Estimates, from a fitted model

Columns: ML-estimated Debye temperature [K]; ML-estimated melting point [K]
MgZn2-type ErRe2 is 250 2777
lanthanum rhodium oxide (La4Rh2O) is 170 1250
Fe0.58Cr0.42As2 [Pnnm] is 430 1222
Fe-Bi compound FeBi3 is 140 692
Au-Nb compound Au0.89Nb0.11 [No. 225] is 150 1224
La-Al-Ni compound LaAl0.1Ni4.9 is 370 1619
As2LaPt2 is 240 1755
ordered Ga2STe4 is 200 931
Ta-Ga-Fe compound TaGaFe2 is 440 1927
CaFe4Sb3 is 260 1321
LaGeRh is 230 1636
lithium tantalum niobium sulfide (Li0.3Ta0.8Nb0.2S2) is 280 1632
Ce-Ti-Ru compound CeTiRu is 200 1383
Bi3S3Se2 is 170 944
scandium chromium silicide (ScCr2Si2) is 560 1902
CaP2Pt2 is 240 1547
K3Lu3Si2O10 is 410 1911
Ca3P4Co8 is 400 1533
Nd-Sn-Ag compound NdSnAg2 is 200 1371
Nd-Y-Cu-Pb compound Nd2Y2Cu2Pb is 200 1177
SiOs2 is 370 2260
La4Si8Ni7 is 400 1782
TaSiNi2 is 290 1763
NaP2 is 320 814